Neural-network predictions for known or invented materials (not calculations):

At the ML-DFT (r2SCAN) level, amorphous Ge68Sc32 oxide (remark: a learned potential made the glass) shows a zero-frequency dielectric constant of 10.3.

According to ML-DFT (PBEsol), YInFeSb$_3$O$_9$ (P2$_1$) (remark: without LO-TO splitting) has a highest optical phonon frequency at Γ of 719 cm^-1.

According to ML-DFT (r2SCAN), the (100) surface of SrB3N4 (I4/mmm) has a ΔE$_{ads}$(CH$_3$) at the r²SCAN level of -0.18 eV.

At the ML-DFT (r2SCAN) level, Y$_{16}$Sc$_{24}$MnFe$_7$ (P$\bar{3}$m1) shows a Drude plasma frequency of 1.40 eV.